compound, space group, functional, predicted band gap [eV]
RbPS2, Cc, ML-DD-r2SCANH, 4.17
In3RhS6, R3, ML-DD-RSH-CAM with spin-orbit coupling, 1.91